## amorphous Y1O0.6N0.6 on GaN
ML-r2SCAN with hybrid band edges results
remark: a learned potential made the glass; this method failed a lab check
electron barrier: 0.39 eV

## La₀.₅Bi₀.₅ScO₃/PbTiO₃ heterojunction, strained to Ba₀.₅Sr₀.₅Hf₀.₂₅Sn₀.₇₅O₃ (001)
an ML model of a dielectric-dependent hybrid+SOC results
remark: this method failed a lab check
electron barrier from the first layer into the second: -1.20 eV

## Tm₂PdSn₆ (No. 65)
ML-r2SCAN results
phonon-limited resistivity at 300 K: 18.8 μΩ cm

## CeScSi (No. 100)
ML-r2SCAN results
predicted band gap: 0.00 eV

## KHgFe₂Br₈ (No. 2)
ML-r2SCAN+U+rVV10 results
hole mass: 10.9 m_e

## AgBi₂GaS₅ (No. 115), Ag vacancy (V_{Ag}), under the most favorable growth conditions for the defect
ML-r2SCAN with HSE06 band edges results
remark: further charges may be stable
formation energy with Fermi level in mid gap: 0.08 eV

## amorphous 85GeO₂–15HfO₂ (mol%)
ML-r2SCAN+rVV10 results
remark: a learned potential made the glass
density: 4.41 g/cm³

## Zn2TiO4 (Fd-3m), neutral O vacancy, O-rich
ML-r2SCAN results
defect formation energy: 5.26 eV

## CoBO₃ (No. 85), (0 0 1)-oriented surface
ML-r2SCAN results
ionization energy: 7.17 eV

## amorphous Ni32As29P10S29
ML-r2SCAN+rVV10 results
remark: a learned potential made the glass
formation energy: -0.21 eV/atom

## amorphous Dy₀.₉Zr₀.₁O₁.₅₅ in contact with 3C-SiC
ML-r2SCAN with hybrid band edges results
remark: a learned potential made the glass; this method failed a lab check; 4f levels left out
electron barrier: 2.70 eV

## CdInAlS₄ (No. 7)
ML-r2SCAN results
bulk modulus: 36.4 GPa

## orthorhombic Ni₃B(011)/tetragonal CuAlS₂(101) contact
ML-r2SCAN+rVV10 with HSE06 band edges results
remark: this method failed a lab check
electron barrier: 1.84 eV

## Os2TeO6 (Pc), neutral O vacancy, O-rich
ML-r2SCAN results
defect formation energy: 2.99 eV

## Na3LiPu2S6 (C2/m), P on S's site
ML-r2SCAN+rVV10 with HSE06 band edges results
remark: further charges may be stable
transition level above valence band (0/-1): 1.11 eV

## SiGe (Ge fraction 0.75)/SiGe (Ge fraction 0.40625) heterojunction, strained to Ge (110)
ML-HSE06+SOC results
remark: this method failed a lab check
electron barrier from the first layer into the second: -0.19 eV

## ScPt₂Ge (No. 63), (1 3 1)-oriented surface
ML-r2SCAN results
surface energy: 1.48 J/m2

## CoAs on GaP(001)
ML-r2SCAN with HSE06 band edges results
remark: this method failed a lab check
electron barrier: 1.25 eV

## monolayer SnSe2 on Cd(10-10)
ML-r2SCAN+rVV10 with HSE06 band edges results
remark: this method failed a lab check
electron barrier: 0.03 eV

## CaCu₅In₂ (No. 71)
ML-r2SCAN results
bulk modulus: 81 GPa

## Hf6PtC4 (C2/m)
ML-r2SCAN results
energy of formation: -0.98 eV/atom

## Pt₃Sn(111) coating on Pd₂Si(11−21)
ML-r2SCAN+rVV10 results
remark: this method failed a lab check
work of separation: 3.02 J/m²

## MgAg₃Sn₄Te₃Se₄ (No. 6), (1 0 0)-oriented surface
ML-r2SCAN results
adsorption energy of H by r2SCAN: 0.10 eV

## Ir6Pt2N8IBr2 (P-1), (001) surface
ML-PBEsol results
work function: 5.48 eV